Estimates for ideal, clean interfaces

Formula; Theory; Separation work [J m⁻²]
antiperovskite Ti3InN(110)/rock-salt TbAs(100); ML-predicted r²SCAN+rVV10; 2.48
cubic AlP(100)/cubic YN(100); ML-predicted r²SCAN+rVV10; 1.54
Fm-3m CeO2(110) on Fm-3m MgO(100); ML-predicted r²SCAN+rVV10; 0.76
hexagonal Nb3Se4(10-10)/tetragonal Mo5Si3(101); ML-predicted r²SCAN+rVV10; 2.37